Estimates for ideal, clean interfaces

ML-estimated r2SCAN+rVV10 run on Ir3Ge7(100) deposited on ScPdSb(100) (remark: this method failed a lab check: work of separation) finished: ideal work of separation = 2.1 J m-2